71SiO2–19.7CaO–9.3P2O5 glass (mol%) / ML-r2SCAN+rVV10 (remark: a learned potential made the glass) / mass density 2.45 g/cm^3
glassy Fe90B5Si5 / ML-DFT (r2SCAN) (remark: a learned potential made the glass) / mass density 7.40 g/cm^3
Si0.59Te0.28La0.13O1.712N0.149 glass / ML-r2SCAN+rVV10 (remark: a learned potential made the glass) / mass density 3.94 g/cm^3
82.4TeO2–17.6Ta2O5 glass (mol%) / ML-r2SCAN+rVV10 (remark: a learned potential made the glass) / mass density 6.15 g/cm^3
Sb26Ge8Se40Te26 glass / ML-r2SCAN+rVV10 (remark: a learned potential made the glass) / mass density 5.22 g/cm^3
Al8Te92 glass / ML-r2SCAN+rVV10 (remark: a learned potential made the glass) / mass density 5.53 g/cm^3
amorphous Sn44Ga40Ge16 oxide / ML-r2SCAN+rVV10 (remark: a learned potential made the glass) / mass density 5.81 g/cm^3
amorphous Ta57Ti29Si14 oxide / ML-r2SCAN+rVV10 (remark: a learned potential made the glass) / mass density 5.95 g/cm^3
Ge40Ag17Te43 glass / ML-r2SCAN+rVV10 (remark: a learned potential made the glass) / mass density 6.12 g/cm^3
Bi32Se58Te10 glass / ML-r2SCAN+rVV10 (remark: a learned potential made the glass) / mass density 6.12 g/cm^3
Sb28Ag12S54Se6 glass / ML-r2SCAN+rVV10 (remark: a learned potential made the glass) / mass density 4.49 g/cm^3
glassy Ni76Nb10Hf14 / ML-DFT (r2SCAN) (remark: a learned potential made the glass) / mass density 10.38 g/cm^3